{"formula": "AlP(110) with a PdAs2 overlayer", "xc": "ML-DFT-r2SCAN", "specific interfacial energy [J/m²]": 1.06}
{"formula": "InAlP2(001) with an ErPt3 overlayer", "xc": "ML-DFT-r2SCAN", "specific interfacial energy [J/m²]": 0.17}
{"formula": "In2AsP(110) with a HfGa3 overlayer", "xc": "ML-DFT-r2SCAN", "specific interfacial energy [J/m²]": 0.86}
{"formula": "InP(110) with a Mo3Ge overlayer", "xc": "ML-DFT-r2SCAN", "specific interfacial energy [J/m²]": 1.24}
{"formula": "NiSi2 on InAlAs2(001)", "xc": "ML-DFT-r2SCAN", "specific interfacial energy [J/m²]": 0.93}
{"formula": "AlGaN2(000-1) with a LaZn4 overlayer", "xc": "ML-DFT-r2SCAN", "specific interfacial energy [J/m²]": 0.97}
{"formula": "TiN on CdS(000-1)", "xc": "ML-DFT-r2SCAN", "specific interfacial energy [J/m²]": 0.84}
{"formula": "Si(110) with a Hf5Si3 overlayer, with F segregated at the interface", "xc": "ML-DFT-r2SCAN", "specific interfacial energy [J/m²]": -0.18}
{"formula": "IrSn on diamond(110)", "xc": "ML-DFT-r2SCAN", "specific interfacial energy [J/m²]": 4.23}
{"formula": "AlGaN2(0001) with a Tl overlayer", "xc": "ML-DFT-r2SCAN", "specific interfacial energy [J/m²]": 1.60}
{"formula": "Si(111) with a NiB overlayer, with As segregated at the interface", "xc": "ML-DFT-r2SCAN", "specific interfacial energy [J/m²]": 0.46}
{"formula": "ZnO(10-10) with a Zr2Rh overlayer", "xc": "ML-DFT-r2SCAN", "specific interfacial energy [J/m²]": -4.07}